- amorphous Mg-Zr-O (cation ratio Mg:Zr = 81:19): ML-r2SCAN+rVV10 (remark: a learned potential made the glass) formation energy -3.06 eV/atom
- Sb5TaTi5 (space group C2/m), (20-1) face: an ML model of the study of adsorption in HSE06 (starting from r2SCAN's structures) HSE06 adsorption energy of H -0.52 eV
- Sn2AuO (space group Cmcm): ML-DFT-r2SCAN plasma frequency ω_p 4.64 eV
- KTaO3 (110) covered by In (101): ML-r2SCAN+rVV10 (remark: this method failed a lab check) work of separation W_sep 0.51 J m⁻²
- KScGeS4 (space group P21), (001) surface, from the bulk band edges: ML-r2SCAN+rVV10 valence band maximum below the vacuum level 4.19 eV
- amorphous lanthanum aluminum barium oxide (La0.57Al0.34Ba0.09O1.455): ML-r2SCAN with HSE06's shift (remark: a learned potential made the glass; this method failed a lab check) estimated Tauc-plot optical bandgap 5.27 eV
- BaN8OSi6 (space group Imm2), K_Ba defect: ML-r2SCAN with HSE06 band edges (remark: further charges may be stable) ε(0/−1) − E_v 1.07 eV
- NiGa on Si(001), with segregated Li: ML-r2SCAN with HSE06 band edges (remark: this method failed a lab check) n-SBH 0.47 eV
- Hg8AsP3Br4 (space group P42/m): ML-DFT-HSE06 formation enthalpy -0.26 eV/atom
- AlB3Ni2 (space group P63/mmc), B vacancy (V_B) diffusion, path: the easiest: ML-r2SCAN on a learned potential's paths migration energy ΔE_m 0.99 eV
- O6Pb2SnTi (space group C2/m): ML-DFT-HSE06 formation enthalpy -1.88 eV/atom
- Ga5Ir2La (space group Immm): ML-DFT-r2SCAN plasma frequency ω_p 4.61 eV
- BaF6Sn (space group R-3), K_Ba defect: ML-r2SCAN with HSE06 band edges (remark: further charges may be stable) ε(0/−1) − E_v 2.16 eV
- Ba3Ga8 (space group Immm), (110) face: ML-DFT-r2SCAN vacuum work function 3.15 eV
- amorphous W18.7Sc13O53.2N15: ML-r2SCAN with HSE06's shift (remark: a learned potential made the glass; this method failed a lab check) estimated Tauc-plot optical bandgap 3.54 eV
- spinel O4Rh2Zn, C_O defect: ML-r2SCAN with HSE06 band edges (remark: further charges may be stable) ε(+1/0) − E_v 0.90 eV
- rhombohedral BaTiO3 (11-20) on TmNiSb (110): ML-r2SCAN+rVV10 (remark: this method failed a lab check) work of separation W_sep 1.70 J m⁻²
- amorphous C-P-Fe (31 at.% P and 18 at.% Fe, balance C): ML-DFT-r2SCAN (remark: a learned potential made the glass; the modulus is about 15% above a fully relaxed glass's) E 149 GPa
- CrVW2 (space group P4/mmm): ML-DFT-r2SCAN formation enthalpy 0.04 eV/atom
- Sn-terminated CaSnO3 (010) covered by Ir (001): ML-r2SCAN+rVV10 with HSE06 band edges n-SBH 1.78 eV
- AgCeCl6Tl (space group P-31c): ML-r2SCAN+rVV10 formation enthalpy -1.69 eV/atom
- Ag2O2Tl (space group Pbcm): ML-DFT-r2SCAN estimated energy gap 0.48 eV
- LaLu7Ta8O32 (space group C2/c): ML-DFT-r2SCAN formation enthalpy -3.54 eV/atom
- La2O12Te3 (space group C2/c): ML-r2SCAN+U (remark: without LO-TO splitting) highest phonon wavenumber at q = 0 (without LO–TO splitting) 810 1/cm
- Al (space group P63/mmc), dilute Ge dopant: ML-DFT-r2SCAN solution energy relative to the elemental solute 0.69 eV
- strontium vanadate fluorapatite (FO12Sr5V3), Mo_V defect: ML-DFT-HSE06 (remark: further charges may be stable) ε(+1/0) − E_v 4.42 eV
- Ag (space group P63/mmc), dilute Co dopant: ML-DFT-r2SCAN solution energy relative to the elemental solute 1.17 eV
- AgAs5Ca4Si2 (space group P63): an ML model of an optimally tuned hybrid with spin-orbit coupling estimated energy gap 1.35 eV
- GdH2KO (space group Pnma), (001) face: ML-DFT-r2SCAN valence band maximum below the vacuum level 3.92 eV
- Ag3F6In (space group P42/mcm): ML-r2SCAN+rVV10 estimated energy gap 1.04 eV
- amorphous As-Te-Se (30 at.% Te and 8 at.% Se, balance As): ML-r2SCAN+rVV10 (remark: a learned potential made the glass) formation energy 0.12 eV/atom
- amorphous SiO2/HfO2 with an oxide layer of 50% Sn and 50% Li: ML-DFT-r2SCAN (remark: a learned potential made the glass; this method failed a lab check; the HfO2 is largely crystalline) threshold-voltage change (ΔV_TH) -0.479 V